# Neural-network predictions for known or invented materials (not calculations)

We ran ML-r²SCAN+rVV10 on BaWO4(001) covered by RuAl(110) (remark: this method failed a lab check) and found that its work of interfacial separation per unit area is 0.8 J m-2.